These calculated values have been blurred a little, so none is exact

Task: estimate the approximate HSE06 result for a Ti_Hf substitution beside Si replacing a Hf atom in baddeleyite-type HfO2.
Answer: ε(+1/0) − E_V 1.14 eV